## WN2 (P63/mmc), O on N's site
ML-DFT-HSE06 results
remark: further charges may be stable
(+1/0) thermodynamic transition level above the valence band edge: 1.22 eV

## Ba2InSbO6 (Fm-3m), W on Sb's site
ML-DFT-HSE06 results
remark: further charges may be stable
(+1/0) thermodynamic transition level above the valence band edge: 2.65 eV

## Dy3Pd2In3(100) surface (Cmcm)
ML-r²SCAN+rVV10 results
WF: 3.91 eV

## a-Si0.4Al0.37Y0.23O1.7
ML-DFT-r2SCAN results
remark: a learned potential made the glass
ΔE_f: -3.20 eV per atom

## silver containing dissolved yttrium at 400 kelvin
ML-DFT-r2SCAN results
segregation free energy at grain boundaries (ΔF_seg): -0.48 eV

## amorphous Si37Al36Sr14Y13 oxide
ML-DFT-HSE06 results
remark: a learned potential made the glass
estimated E_gap (incl. tail states): 5.52 eV

## Cu2MoS4 (P-42m), Rh-on-S substitution (Rh_S)
ML-DFT-HSE06 results
remark: further charges may be stable
(0/−1) thermodynamic transition level above the valence band edge: 1.41 eV

## a-Ta0.58Y0.26Hf0.08Al0.08O2.12
ML-r²SCAN+rVV10 results
remark: a learned potential made the glass
energy of formation: -3.32 eV per atom